All values below are estimates from a machine-learned model of what the named method would give, not calculations or measurements. Some random noise has been added.

If you need the impurity-modified work of separation for Pb(111) on Al-ended Ti2AlC(0001) (211 MAX structure) with P at a coverage of 0.29 ML between them (remark: not checked against measurements), surrogate r2SCAN gives about 0.7 J/m².
Using surrogate r2SCAN+rVV10, we find that the work of adhesion (energy per area to part the interface into relaxed surfaces, leaving the impurity where the energy is lower) for Ce(111)/α-MoB-type MoB(110) with 0.88 ML of F between film and substrate (remark: this method has passed no lab check, and failed one on pairs that react) is 2.5 J/m2.
[surrogate r2SCAN] The relaxed work of adhesion for TiAl(101) deposited over an amount of F equivalent to 0.86 ML on Al-ended V2AlC(0001) (211 MAX structure) (remark: not checked against measurements) is about 0.5 J/m2.
We report the surrogate HSE06 incremental binding energy (separate cluster and interstitial minus the combined complex, all neutral) for a vacant site bordered by one Al in substitutional positions in Ge with interstitial Au attached as 4.3 eV.
At the surrogate r2SCAN level, the segregation energy per atom (most stable interface position minus a position inside the semiconductor) for the Sb-on-Si substitution at the buried interface of BaSi6-covered Si(001) (remark: an idealized interface) is about -1.5 eV.
For In(101) on Co2Si-type Ni2Si(210) with Ti at a dose of 4.8e14 cm^-2 trapped beneath the film (remark: not checked against measurements), we find the surrogate r2SCAN relaxed separation work to be 2.1 J/m2.
